Properties predicted by machine learning for real and hypothetical materials (not first-principles results):

formula & space group & method & surface energy [J/m2] \\
\hline
Gd1 O6 Ru1 Sr2(110) slab & #87 & ML-r2SCAN & 1.23 \\